Task: estimate the ML-DFT-r2SCAN result for Cd2O(SO4) (space group C2/m).
Answer: shear modulus 19.4 GPa